Machine-learning estimates, not calculations

surrogate r2SCAN+rVV10 gives I4/mmm Ba2ZrS4(001) on Fm-3m NaF(100) a work of separation per unit area of 0.35 J/m².